Machine-learning estimates, not calculations

Diffusion of interstitial bismuth in HfO2 (space group P2_1/c, No. 14) (monoclinic, charge state +3) was studied in surrogate r2SCAN, where its migration barrier equals 2.36 eV.
Y on Ga's site next to interstitial C in wurtzite GaN (space group P63mc) was studied in ML-HSE06 (remark: shallow levels aren't counted), where its transition level above valence band (+2/+1) equals 1.18 eV.
Within ML-predicted HSE06, the Sb_Si-H_i associate in 4H-SiC is found to have a binding energy (positive if they attract) (Sb_Si(+1) + H_i(-1) → Sb_Si–H_i(0)) of 0.66 eV.